{"formula": "AlNb6Sr", "sg": "P4bm", "xc": "ML-r2SCAN", "plasma frequency [eV]": 3.7}
{"formula": "GeHgTe4Zn2", "sg": "I-42m", "xc": "ML-r2SCAN", "shear modulus [GPa]": 18}
{"formula": "MoSi2(110)–1L-SnSe2 interface", "xc": "ML-r2SCAN+rVV10 with HSE06 band edges", "remark": "this method failed a lab check", "electron barrier [eV]": 0.1}
{"formula": "amorphous Si0.64K0.36O0.84N0.414", "xc": "ML-r2SCAN with HSE06's shift", "remark": "a learned potential made the glass; this method failed a lab check", "estimated Tauc gap [eV]": 4.9}
{"formula": "La2Rh3Al", "sg": "R-3m", "xc": "ML-r2SCAN", "plasma frequency [eV]": 3.9}
{"formula": "amorphous (B2O3)0.293(HfO2)0.571(Y2O3)0.136", "xc": "ML-r2SCAN+rVV10", "remark": "a learned potential made the glass", "Young's modulus [GPa]": 106}
{"formula": "amorphous In28Sb44Te28", "xc": "ML-r2SCAN+rVV10", "remark": "a learned potential made the glass", "Young's modulus [GPa]": 32}
{"formula": "BaO10W3", "sg": "P21/c", "case": "(001) facet", "xc": "ML-r2SCAN", "ionization potential [eV]": 7.4}
{"formula": "calcium metatantalate (CaTa2O6)", "sg": "C2/m", "case": "(110) facet", "xc": "ML-r2SCAN+rVV10", "surface energy [J/m²]": 1.1}
{"formula": "MnTi5", "sg": "P2/m", "case": "(001) facet", "xc": "ML-r2SCAN", "work function [eV]": 3.8}
{"formula": "Dy2Ir2Sn", "sg": "C2/c", "xc": "ML-r2SCAN", "shear modulus [GPa]": 39}
{"formula": "Zn0.1875Cd0.0625Mg0.75Te–Al0.25In0.75Sb heterointerface, (001) orientation, at the in-plane lattice constant of InAs0.4375Sb0.5625", "xc": "ML-HSE06 + SOC", "remark": "this method failed a lab check", "electron barrier from the first layer into the second [eV]": -0.8}
{"formula": "KSbO3–AgSbO3 heterointerface, (001) orientation, at the in-plane lattice constant of KTa0.25Nb0.75O3", "xc": "an ML model of a dielectric-dependent hybrid + SOC", "remark": "this method failed a lab check", "hole barrier from the first layer into the second [eV]": -0.9}
{"formula": "BaF6NiSr", "sg": "P2", "xc": "ML-r2SCAN", "estimated band gap [eV]": 3.5}
{"formula": "CdO2Zn", "sg": "C2/m", "xc": "ML-r2SCAN+U", "mean electron mass [electron masses]": 0.19}
{"formula": "Be2S4Si", "sg": "I-4", "xc": "ML-r2SCAN+rVV10", "shear modulus [GPa]": 51}